Machine-learning estimates, not calculations

{"compound": "m-ZrO2", "system": "Cl on O's site next to interstitial Li", "method": "estimated HSE06", "remark": "shallow levels aren't counted", "transition level above valence band (+4/+2) [eV]": 0.42}
{"compound": "baddeleyite-type HfO2", "system": "vacancy on the O sublattice adjacent to a single B atom replacing Hf", "method": "estimated HSE06", "binding energy (positive if they attract) (B_Hf(0) + v_O(+2) → B_Hf–v_O(+2)) [eV]": 1.46}
{"compound": "4H-SiC", "space_group": "P63mc", "system": "Li atom at an interstitial site beside substitutional B on the C sublattice", "method": "surrogate HSE06", "remark": "shallow levels aren't counted", "charge transition level (+1/0) below the conduction band minimum [eV]": 2.94}